ML-r²SCAN gives the yttrium scandium tungsten oxide Y$_3$ScWO$_3$ (space group C2/m) an ω$_p$,min of 1.11 eV.

ML-r²SCAN gives Co4Ga3Ge (space group Pmmm) an ω$_p$,min of 3.95 eV.